Pt₁₈Pd₆Ni₁₂InZn₃ (No. 166) | ML-r²SCAN | imaginary part of the dielectric constant at a wavelength of 633 nm 21.6
Al₃Au₂RhTiHf₂ (No. 38) | ML-r²SCAN | imaginary part of the dielectric constant at a wavelength of 633 nm 20.4
Ti3Ni2In3 (P-62m) | ML-r²SCAN | imaginary part of the dielectric constant at a wavelength of 633 nm 22.8
Al₁₂In₃SbTe₆Pt₂ (No. 12) | ML-r²SCAN | imaginary part of the dielectric constant at a wavelength of 633 nm 11.8
Nb14AgAs (P4/mmm) | ML-r²SCAN | imaginary part of the dielectric constant at a wavelength of 633 nm 25.6
Pt₂AuPd₅ (No. 55) | ML-r²SCAN | imaginary part of the dielectric constant at a wavelength of 633 nm 18.5
Y₂Rh₄Nb₃Si₂ (No. 71) | ML-r²SCAN | imaginary part of the dielectric constant at a wavelength of 633 nm 24.9
NiCu₂Pt₃ (No. 123) | ML-r²SCAN | imaginary part of the dielectric constant at a wavelength of 633 nm 20.2
GaTa₆ZrAsC₅ (No. 147) | ML-r²SCAN | imaginary part of the dielectric constant at a wavelength of 633 nm 21.8
Ti2Ga3In4 (C2/m) | ML-r²SCAN | imaginary part of the dielectric constant at a wavelength of 633 nm 32.9
BaAuIn2Ga (I4mm) | ML-r²SCAN | imaginary part of the dielectric constant at a wavelength of 633 nm 20.9
Co₂Ga₃RhCa₃ (No. 2) | ML-r²SCAN | imaginary part of the dielectric constant at a wavelength of 633 nm 17.2